Surrogate-model predictions for known or invented materials

## Al1 Co1 F5 (space group C2/m)
ML-r²SCAN+U results
energy separation to the next valence band of the same spin: 0.040 eV

## In1 Mn7 O15 Zn3 (space group I4̄m2)
ML-r²SCAN+U results
maximum magnetic moment on an individual atom: 3.54 Bohr magnetons

## silicon gallium phosphorus lithium oxide glass (Si₀.₅₇Ga₀.₂₈P₀.₀₈Li₀.₀₇O₁.₇₉₅)
ML-r²SCAN+rVV10 results
remark: a learned potential made the glass
average bond length: 1.706 Å

## Cu1 Ga2 Li2 (space group R3̄m)
ML-DFT (r2SCAN) results
spin polarisation of the current: 28 %

## C₂₄H₁₈Cl₄Mn₂Li₁₂ (space group P1̄)
ML-r²SCAN+rVV10 results
mean-field critical temperature: 15.3 K

## Ca2 Y1 Zn1 (space group Fm3̄m)
ML-DFT (r2SCAN) results
elastic stiffness C12: 23 GPa

## C1 Fe2 Li2 Y2 (space group C2/m)
ML-DFT (r2SCAN) results
elastic stiffness C66: 22.9 GPa

## Ga2 S4 Sr1 (space group I422), neutral Sr vacancy, in the strontium-rich limit
ML-r²SCAN+rVV10 results
unrelaxed E_form: 8.4 eV

## ZrONi4 (space group Pmmm)
ML-DFT (r2SCAN) results
volume-normalised absorption cross-section of a small spherical particle in water over 700–1350 nm: 4.56 μm²/μm³

## Mn3CuGe3 (space group C2/m)
ML-DFT (r2SCAN) results
modulus of elasticity: 130 GPa

## F18 H2 Rb7 Se2 Tl1 (space group I422)
ML-r²SCAN shifted to the HSE06 gap results
refractive index at 589 nm: 1.54

## Al1 La1 Mg3 Y3 Zn1 (space group P6̄)
ML-DFT (r2SCAN) results
absorptive part of the interband relative permittivity at 1 eV: 36.4

## In29 Mo28 Ni4 Pd1 V7 (space group Pmma)
ML-DFT (r2SCAN) results
bulk modulus B: 127 GPa

## cubic CsCl(110)/tetragonal CuAlS₂(101) heterojunction
ML-r²SCAN+rVV10 with HSE06 band edges results
electron barrier from CuAlS₂ into CsCl: 1.36 eV

## Cd4 Mg1 Se5 (space group R3m), Li atom occupying a Cd lattice site
ML-r²SCAN+rVV10 with HSE06 band edges results
remark: further charges may be stable
(0/-) defect level below the bottom of the conduction band: 1.66 eV

## CaFeSn(AsO4)3 (space group R3c)
ML-r²SCAN+U and HSE06 results
vibrational frequency with the highest IR intensity: 772 cm-1